# A fitted model's guesses (not calculations)

ML-r2SCAN+rVV10 run on amorphous 84.4GeO2–15.6Sc2O3 (mol%) (remark: a learned potential made the glass) finished: ρ = 4.08 g/cc
ML-r2SCAN with HSE06's shift run on a-Ti28Se72 (remark: a learned potential made the glass; this method failed a lab check) finished: estimated Tauc optical gap = 1.59 eV
ML-DFT-r2SCAN run on NaK20Ge5O4 [F-43m, No. 216] finished: formation enthalpy = -0.54 eV atom⁻¹
ML-r2SCAN+rVV10 run on amorphous 22Al2O3–39ZrO2–39HfO2 (mol%) (remark: a learned potential made the glass) finished: Young's modulus of elasticity = 147 GPa
ML-DFT-r2SCAN run on Mn4V2GeSi [P4/mmm, No. 123] finished: modulus of rigidity (G) = 76 GPa
ML-r2SCAN+rVV10 run on amorphous Ba96Y4 oxide (remark: a learned potential made the glass) finished: ρ = 5.47 g/cc
ML-DFT-r2SCAN run on ReMn2O6 [P-31m, No. 162] finished: plasma energy = 1.79 eV
ML-DFT-r2SCAN run on IrSi/a-Al2O3 interface, with 2 O/nm² at the interface (remark: a learned potential made the glass; this method failed a lab check) finished: effective work function = 4.70 eV
ML-DFT-r2SCAN run on Ga2CuZn3 [P4/mmm, No. 123] finished: formation enthalpy = 0.06 eV atom⁻¹
ML-DFT-HSE06 run on a-As33Ge5Se38S24 (remark: a learned potential made the glass) finished: estimated energy gap excluding band tails = 2.42 eV
ML-r2SCAN+U run on Ni(IO3)2 (nickel(II) iodate) [Fmmm, No. 69] finished: compression modulus = 45.1 GPa
ML-r2SCAN+rVV10 run on Cs2SiTe2S [C2/m, No. 12], (1 1 -1) facet finished: ionisation energy = 4.31 eV